Rough figures, taken from calculations and perturbed at random.

The table lists the approximate PBE0 E_bind (isolated defects minus complex) for Li_Be⁺¹ + Va_Be⁺¹ → (Li_Be-Va_Be)⁺² for the vacancy–lithium complex (Va_Be–Li_Be) in wurtzite beryllia (remark: Li_Be–v_Be(+2) can rearrange into a lower defect; the host may rearrange around Li_Be–v_Be(+2); Li_Be–v_Be can rearrange into a lower defect) as about 0.04 eV.
Approximate DFT-r2SCAN predicts the maximum saddle-point energy of jumps in which the solute moves for diffusion of silicon-site boron via silicon vacancies in silicon (-1 charge state, unpaired electrons: 2) to be 2.96 eV.
We consider the silicon–fluorine complex (Si_C–F_C) in 4H-silicon carbide, for which the approximate DFT-HSE06 metastable charge-state transition level (+1/+2) under the CBM is about 3.32 eV.
In approximate DFT-HSE06, the E_bind (isolated defects minus complex) for Fermi energy at the conduction band edge associated with the vacancy–rhenium complex (Va_W–Re_W) in 2H-tungsten disulphide (remark: Re_W–v_W(-3) may not be converged; the donor level of Re_W is probably too deep; v_W(-3) may not be converged) is about 1.19 eV.
In this work, the conduction band offset (Si0.75Ge0.25 relative to Si) for the Si0.75Ge0.25-on-Si(110) heterojunction (remark: the alloy is an ordered stand-in) at the approximate DFT-r2SCAN level is about -0.05 eV.
[approximate r2SCAN+rVV10 with HSE06 band edges] The valence band offset (InP relative to BaSiO3) for cubic InP(110) on orthorhombic BaSiO3(001) is about 2.3 eV.
Within approximate r2SCAN+rVV10 with HSE06 band edges, the n-SBH for Cmcm TiSi2(010) on Pnna GeAsSe(001) (remark: this method failed a lab check: a barrier's change between two metals on one substrate) comes to 0.38 eV.
As for the vacancy–fluorine complex (Va_La–F_O) in hexagonal lanthanum(III) oxide (remark: the host may rearrange around F_O–v_La(0); F_O–v_La can rearrange into a lower defect), the metastable charge-state transition level (-1/0) referenced to the VBM with approximate DFT-HSE06 comes out at about 1.84 eV.
The approximate DFT-HSE06 value of the charge-state transition level (0/+1) under the CBM for B on Ga's site next to B on Ga's site in wurtzite GaN (P63mc) is 2.19 eV.
